- Bi$_3$Ir$_4$Sc$_2$ [Cmce]: ML-r2SCAN product of electrical resistivity ρ and carrier mean free path λ 25.2 ×10⁻¹⁶ Ω m²
- Nb2Te [P21/m]: ML-r2SCAN product of electrical resistivity ρ and carrier mean free path λ 29.4 ×10⁻¹⁶ Ω m²